Within ML-r²SCAN, monoclinic intermetallic La<sub>6</sub>FeAu<sub>2</sub> in P2<sub>1</sub>/c is found to have a formation enthalpy of -0.33 eV per atom. the IrGa/silicon (001) interface, with segregated Se was studied in ML-r²SCAN with HSE06 band edges (remark: this method failed a lab check), where its Schottky barrier to the conduction band equals 0.42 eV. orthorhombic cesium rubidium zinc sulfide (Cs<sub>2</sub>Rb<sub>4</sub>Zn<sub>3</sub>S<sub>6</sub>) in Ibam was studied in ML-r²SCAN+rVV10, where its electron effective mass m* equals 0.32 m_0. Within ML-r²SCAN+U and HSE06, triclinic CuNi<sub>2</sub>TeO<sub>6</sub> in P1 is found to have a total (electronic + ionic) dielectric constant of 10.7. triclinic Hf<sub>15</sub>IO<sub>32</sub> in P1 was studied in ML-r²SCAN, where its isotopically pure average lattice thermal conductivity at room temperature (r2SCAN, BTE) equals 5.4 W m⁻¹ K⁻¹. The (13-41) facet of rhombohedral lithium calcium copper telluride (Li<sub>3</sub>CaCuTe<sub>3</sub>) in R3m (from the bulk band edges) was studied in ML-r²SCAN+rVV10, where its valence band maximum below the vacuum level equals 4.22 eV. Within ML-r²SCAN+U+rVV10, tetragonal francium nickel iodide (Fr<sub>2</sub>NiI<sub>5</sub>) in P4/mmm is found to have an effective mass (holes) of 0.62 m_0. The (010) facet of orthorhombic Ti<sub>3</sub>CAs in Cmcm was studied in ML-r²SCAN, where its specific surface energy equals 1.83 J m-2. A dilute Pd solute in Pt in Fm-3m was studied in ML-r²SCAN, where its solution energy E<sub>sol</sub> (elemental solute reference) equals -0.21 eV. Within ML-r²SCAN+rVV10 with HSE06 band edges, monolayer WSSe (Se side down) on Sb(0001) (remark: this method failed a lab check) is found to have a Schottky barrier to the conduction band of 0.78 eV. Within ML-r²SCAN, Ca2La2MgCdC2N2 in P1 (remark: without LO-TO splitting) is found to have a highest Γ-point phonon frequency of 950 cm^-1. Within ML-HSE, EuMn(PO4)ClF in P21/c is found to have an estimated bandgap energy of 3.57 eV.